Surrogate-model predictions for known or invented materials (not calculations):

We ran ML-r²SCAN with HSE06 band edges on a substitutional Al impurity at the Ba site in orthorhombic Ba2CO4 (No. 62) (remark: further charges may be stable) and found that its transition level above valence band (0/-1) is 4.5 eV. We ran ML-DD-RSH-CAM on a Ga-on-Mn antisite defect in monoclinic SrGa2Mn2O8 (No. 14) (remark: further charges may be stable) and found that its transition level above valence band (0/-1) is 2.3 eV. We ran ML-HSE on Ca vacancy in CaLaYHfTe6 (C2/m) (remark: further charges may be stable) and found that its transition level above valence band (0/-1) is 0.1 eV. We ran ML-HSE on a substitutional N impurity at the S site in orthorhombic GeS (No. 62) (remark: further charges may be stable) and found that its transition level above valence band (0/-1) is 0.2 eV. When a U-on-Ba antisite defect in double perovskite Ba2ZnUO6 is calculated with ML-HSE (remark: further charges may be stable), the transition level above valence band (0/-1) is 3.4 eV. We ran ML-HSE on a substitutional Hf impurity at the Ga site in monoclinic Cu2Ga2Se3S (No. 5) (remark: further charges may be stable) and found that its transition level above valence band (0/-1) is 1.7 eV. When a Pd vacancy defect in orthorhombic PdRe2O8 (No. 41) is calculated with ML-HSE (remark: further charges may be stable), the transition level above valence band (0/-1) is 0.8 eV. We ran ML-HSE on a substitutional Fe impurity at the Mg site in trigonal BaMg2As2 (No. 164) (remark: further charges may be stable) and found that its transition level above valence band (0/-1) is 1.5 eV. When a substitutional Cl impurity at the O site in trigonal BaPdTeO6 (No. 149) is calculated with ML-HSE (remark: further charges may be stable), the transition level above valence band (0/-1) is 3.0 eV. When Br vacancy in BaMgSbBr (P4/nmm) is calculated with ML-r²SCAN+rVV10 with HSE06 band edges (remark: further charges may be stable), the transition level above valence band (0/-1) is 1.8 eV. We ran ML-r²SCAN with HSE06 band edges on a Se-on-Sm antisite defect in orthorhombic Sm2(SeO3)3 (No. 32) (remark: further charges may be stable; 4f levels left out) and found that its transition level above valence band (0/-1) is 2.6 eV. When a substitutional C impurity at the O site in tetragonal Ag4SiO4 (No. 86) is calculated with ML-HSE (remark: further charges may be stable), the transition level above valence band (0/-1) is 1.4 eV. We ran ML-r²SCAN with HSE06 band edges on a substitutional In impurity at the Te site in rhombohedral CaTe6Mo2Pb (No. 166) (remark: further charges may be stable) and found that its transition level above valence band (0/-1) is 0.4 eV. When a substitutional Mn impurity at the Hf site in alpha-HfW2O8 is calculated with ML-r²SCAN with HSE06 band edges (remark: further charges may be stable), the transition level above valence band (0/-1) is 2.5 eV. When a substitutional Sc impurity at the Mg site in wurtzite-derived Mg2PN3 is calculated with ML-HSE (remark: further charges may be stable), the transition level above valence band (0/-1) is 4.4 eV. When Zr on La's site in LaAlO3 (R-3c) is calculated with ML-r²SCAN with HSE06 band edges (remark: further charges may be stable), the transition level above valence band (0/-1) is 5.3 eV. When Er on Te's site in BaSc2Te4 (Pnma) is calculated with ML-r²SCAN+rVV10 with HSE06 band edges (remark: further charges may be stable; 4f levels left out), the transition level above valence band (0/-1) is 1.0 eV. When a substitutional Mn impurity at the Sn site in tetragonal SnO2 (No. 136) is calculated with ML-r²SCAN with HSE06 band edges (remark: further charges may be stable), the transition level above valence band (0/-1) is 2.9 eV. When a Ge vacancy defect in orthorhombic KGe2N3 (No. 36) is calculated with ML-r²SCAN with HSE06 band edges (remark: further charges may be stable), the transition level above valence band (0/-1) is 2.1 eV. When Mg vacancy in MgP2 (P43212) is calculated with ML-r²SCAN with HSE06 band edges (remark: further charges may be stable), the transition level above valence band (0/-1) is 0.8 eV. When a S-on-Ga antisite defect in rhombohedral InGa2Bi2AsS9 (No. 160) is calculated with ML-r²SCAN+rVV10 with HSE06 band edges (remark: further charges may be stable), the transition level above valence band (0/-1) is 0.7 eV. We ran ML-HSE on a substitutional Cr impurity at the Mg site in tetragonal MgHgSn2As4 (No. 82) (remark: further charges may be stable) and found that its transition level above valence band (0/-1) is 0.6 eV. We ran ML-r²SCAN+rVV10 with HSE06 band edges on a substitutional N impurity at the Se site in monoclinic RaFe2Se3 (No. 6) (remark: further charges may be stable) and found that its transition level above valence band (0/-1) is 0.6 eV. We ran ML-HSE on a substitutional B impurity at the Sn site in cubic ScAuSn (No. 216) (remark: further charges may be stable) and found that its transition level above valence band (0/-1) is 0.0 eV.